Estimates for ideal, clean interfaces

Nb₂Se₉(001)/BaSnO₃(100) / surrogate r2SCAN+rVV10 / interfacial work of separation: 0.33 J/m²
ScNi₂(111)/InSb(111)A / surrogate r2SCAN+rVV10 (remark: this method failed a lab check: work of separation) / interfacial work of separation: 2.28 J/m²
Ag(001) on LiTaO₃(101̄0) / surrogate r2SCAN+rVV10 (remark: this method failed a lab check: a work of adhesion's change between two substrates) / interfacial work of separation: 0.63 J/m²
Pm-3m MgPd(100) on Pm-3m PrMg(100) / surrogate r2SCAN+rVV10 / interfacial work of separation: 2.86 J/m²
Pm-3m AuZn(110) on P4/nmm BaZrN2(001) / surrogate r2SCAN+rVV10 (remark: this method failed a lab check: work of separation) / interfacial work of separation: 1.06 J/m²
MgPd(110)/YP(100) / surrogate r2SCAN+rVV10 / interfacial work of separation: 1.43 J/m²
Hf₃Si₂(111)/ScGe₂(010) / surrogate r2SCAN+rVV10 / interfacial work of separation: 3.28 J/m²
Ag(001) on Si-ended Mo5Si3(110) (W5Si3 structure) / surrogate r2SCAN+rVV10 (remark: this method has passed no lab check, and failed one on pairs that react) / interfacial work of separation: 2.01 J/m²
Ru(101̄0)/HfB₂(112̄0) / surrogate r2SCAN+rVV10 / interfacial work of separation: 4.86 J/m²
P3121 GeO2(01-11) on I-42d CuGaTe2(110) / surrogate r2SCAN+rVV10 / interfacial work of separation: 1 J/m²
TaSb₂(101̄)/Pt(111) / surrogate r2SCAN+rVV10 / interfacial work of separation: 2.49 J/m²
AgAlO₂(101̄0)/CsCl(110) / surrogate r2SCAN+rVV10 / interfacial work of separation: 0.45 J/m²